Calculated results with some random noise added

Calculations on a complex of C on the O site and a N atom occupying an O site in monoclinic HfO2 [P21/c] with approximate HSE06 (remark: a level of C_O–N_O may be missing) yield a position of the +3/+2 level above the VBM of 2.8 eV.